Estimated by a model fitted to DFT

Pnma IrSi(101) on Fm-3m Co(110); surrogate r²SCAN+rVV10; work per unit area to separate the interface into two free surfaces 3.85 J m⁻²
Cmce Ba₅Sb₄(100) covered by P4/nmm LaSF(001); surrogate r²SCAN+rVV10; work per unit area to separate the interface into two free surfaces 0.67 J m⁻²